Values estimated by a neural network for known or invented materials.

Q: What does ML-r2SCAN+rVV10 give for amorphous P–Si–Hf–In–O (13.5 at.% P, 9.4 at.% Si, 6.3 at.% Hf, 2.2 at.% In and 68.6 at.% O) (remark: a learned potential made the glass)?
A: The elastic modulus is 64 GPa.

Q: What does ML-r2SCAN+rVV10 give for amorphous As28Sb39Ga8Se25 (remark: a learned potential made the glass)?
A: The elastic modulus is 30.6 GPa.